Compound & Space group & Case & Functional & Antisite pair formation energy (nearby sites) [eV] \\
\hline
La6Zr4Pb2O21 & C2/m & Pb and La on each other's sites, charge: 0 & ML-r²SCAN+U & 1.05 \\
CdLiRbS$_2$ & I$\bar{4}$m2 & Li and S on each other's sites, charge: 0 & ML-r²SCAN+rVV10 & 3.55 \\
RbHg2O2 & P-1 & Hg and Rb on each other's sites, charge: 0 & ML-r²SCAN & 1.91 \\
CePo$_2$ & P4/nmm & Ce and Po on each other's sites, charge: 0 & ML-r²SCAN & 3.61 \\
AsTe & Fm$\bar{3}$m & As and Te on each other's sites, charge: 0 & ML-r²SCAN & 0.13 \\
Ni2Cu7Zn3 & I4/mmm & Ni and Zn on each other's sites, charge: 0 & ML-r²SCAN & 0.04 \\
As$_7$Mn$_6$Ni$_{16}$ & I4/mmm & Ni and Mn on each other's sites, charge: 0 & ML-r²SCAN & 0.82 \\
HfMn & Fd$\bar{3}$m & Hf and Mn on each other's sites, charge: 0 & ML-r²SCAN & 1.29 \\